Machine-learning estimates, not calculations

Pbam Ru5Si3(110) on P31c Si3N4(10-10) by ML-predicted r2SCAN+rVV10 (remark: this method failed a lab check: work of separation) => work of separation 2.37 J/m²
monoclinic TaSb2(10-1)/tetragonal Co2B(211) interface by ML-predicted r2SCAN+rVV10 => work of separation 2.19 J/m²